Surrogate-model predictions

Compound; Functional; Remark; Work of separation [J/m²]
P21/c arsenic triselenide (010) on Fm-3m germanium telluride (110); ML-predicted r2SCAN+rVV10; -; 0.38
C2/m Nb6C5(11-1) on Fm-3m protactinium nitride (111); ML-predicted r2SCAN+rVV10; -; 4.01
Fd-3m LuRh2(110) on I41md TaP(103); ML-predicted r2SCAN+rVV10; -; 3.7
P63/mmc Ti2GaN(0001) on F-43m beryllium selenide (110); ML-predicted r2SCAN+rVV10; this method failed a lab check: work of separation; 2.36
Fm-3m rhodium(110) on F-43m gallium nitride (110); ML-predicted r2SCAN+rVV10; this method failed a lab check: work of separation; 2.69
Fm-3m palladium(100) on Fm-3m silver(110); ML-predicted r2SCAN+rVV10; -; 3.06
Pnma tin monosulfide (100) on Pm-3m barium stannate (110); ML-predicted r2SCAN+rVV10; -; 0.89
zircon-type yttrium phosphate (100)/chromium(110) interface; ML-predicted r2SCAN+rVV10; this method failed a lab check: a work of adhesion's change between two substrates; 1.18